A fitted model's guesses (not first-principles results).

Calculations on NbSc on top of a-ZrO2, with 4.5 O/nm² at the interface with ML-DFT (r2SCAN) (remark: a learned potential made the glass) yield an unrelaxed Wad of 4.3 J m-2.

Calculations on P63/mmc Li3P(0001) on P-3m1 PtS2(0001) with ML-r²SCAN+rVV10 (remark: this method failed a lab check) yield a work of separation W_sep of 0.6 J m-2.

Calculations on orthorhombic H5 N1 O4 [Pnma, orthorhombic] with ML-r²SCAN+rVV10 yield an electron effective mass m* of 5 m_0.

Calculations on monoclinic Ba1 O5 P1 V1 [C2/c, monoclinic] with ML-r²SCAN+U and HSE06 yield an ion-clamped dielectric constant of 3.7.